beta-Ni$_{2}$P$_{2}$O$_{7}$ / ML-r2SCAN+U (remark: without LO-TO splitting) / highest-frequency Γ mode without LO–TO splitting: 1197 1/cm
HfLi$_{2}$Ba$_{2}$Se$_{5}$ [C2/m, monoclinic] / ML-r2SCAN+rVV10 (remark: without LO-TO splitting) / highest-frequency Γ mode without LO–TO splitting: 364 1/cm
KIO4 [Pnma] / ML-r2SCAN (remark: without LO-TO splitting) / highest-frequency Γ mode without LO–TO splitting: 882 1/cm
BaMg2CrN4 [Pmn21] / ML-r2SCAN (remark: without LO-TO splitting) / highest-frequency Γ mode without LO–TO splitting: 889 1/cm
Fe$_{3}$Mg$_{2}$SrF$_{15}$ [Cm, monoclinic] / ML-r2SCAN+U (remark: without LO-TO splitting) / highest-frequency Γ mode without LO–TO splitting: 615 1/cm
YFeP$_{2}$O$_{8}$ [I$\bar{4}$m2, tetragonal] / ML-r2SCAN (remark: without LO-TO splitting) / highest-frequency Γ mode without LO–TO splitting: 1108 1/cm
GeClF [P1, triclinic] / ML-r2SCAN (remark: without LO-TO splitting) / highest-frequency Γ mode without LO–TO splitting: 464 1/cm
C$_{6}$H$_{8}$MgO$_{4}$ [C2/c, monoclinic] / ML-r2SCAN+rVV10 (remark: without LO-TO splitting) / highest-frequency Γ mode without LO–TO splitting: 3221 1/cm
Cu$_{4}$Ti$_{3}$P$_{6}$ [I4/mmm, tetragonal] / ML-r2SCAN (remark: without LO-TO splitting) / highest-frequency Γ mode without LO–TO splitting: 404 1/cm
Mn$_{4}$O$_{7}$ [P$\bar{1}$, triclinic] / ML-PBEsol+U (remark: without LO-TO splitting) / highest-frequency Γ mode without LO–TO splitting: 699 1/cm
GaBi$_{3}$S$_{6}$ [R$\bar{3}$, rhombohedral] / ML-r2SCAN+rVV10 (remark: without LO-TO splitting) / highest-frequency Γ mode without LO–TO splitting: 323 1/cm
Zr$_{2}$ThO$_{6}$ [Pa$\bar{3}$, cubic] / ML-r2SCAN (remark: without LO-TO splitting) / highest-frequency Γ mode without LO–TO splitting: 705 1/cm
Bi2Tl4S9 [P21/m] / ML-r2SCAN+rVV10 (remark: without LO-TO splitting) / highest-frequency Γ mode without LO–TO splitting: 369 1/cm
CaY2O4 [Pnma] / ML-PBE0 (remark: without LO-TO splitting) / highest-frequency Γ mode without LO–TO splitting: 650 1/cm
Al$_{3}$LiSi$_{3}$O$_{11}$ [P2$_{1}$/c, monoclinic] / ML-r2SCAN+U (remark: without LO-TO splitting) / highest-frequency Γ mode without LO–TO splitting: 1165 1/cm
CsLi2Rb2InF8 [P-3m1] / ML-r2SCAN (remark: without LO-TO splitting) / highest-frequency Γ mode without LO–TO splitting: 582 1/cm
RbP3O6 [P63/mcm] / ML-HSE06 (remark: without LO-TO splitting) / highest-frequency Γ mode without LO–TO splitting: 1272 1/cm
Ti$_{2}$Ni$_{3}$TeO$_{9}$ [P6$_{3}$mc, hexagonal] / ML-r2SCAN+U (remark: without LO-TO splitting) / highest-frequency Γ mode without LO–TO splitting: 798 1/cm
Ho$_{4}$Te$_{3}$S$_{4}$ [C2/m, monoclinic] / ML-r2SCAN+rVV10 (remark: without LO-TO splitting) / highest-frequency Γ mode without LO–TO splitting: 327 1/cm
NbHfMnK$_{5}$O$_{5}$F$_{6}$ [P4, tetragonal] / ML-PBEsol+U (remark: without LO-TO splitting) / highest-frequency Γ mode without LO–TO splitting: 792 1/cm
AlGaMgGeAs$_{4}$ [I$\bar{4}$, tetragonal] / ML-r2SCANh (remark: without LO-TO splitting) / highest-frequency Γ mode without LO–TO splitting: 350 1/cm
Ba$_{2}$MoO$_{7}$Te [P2$_{1}$, monoclinic] / ML-r2SCAN (remark: without LO-TO splitting) / highest-frequency Γ mode without LO–TO splitting: 899 1/cm
InGa2ScO6 [P21/m] / ML-r2SCAN (remark: without LO-TO splitting) / highest-frequency Γ mode without LO–TO splitting: 734 1/cm
Cd$_{2}$Rb$_{3}$KSeO$_{3}$ [P1, triclinic] / ML-r2SCAN (remark: without LO-TO splitting) / highest-frequency Γ mode without LO–TO splitting: 493 1/cm